ML-HSE06 hybrid DFT predicts that Sc3ONSe2 (space group C2/m) has an ion-clamped dielectric constant of 6.5.
ML-r2SCAN meta-GGA gives rhombohedral Be3Al3N5 (space group R3) a r2SCAN high-frequency relative permittivity of 4.2.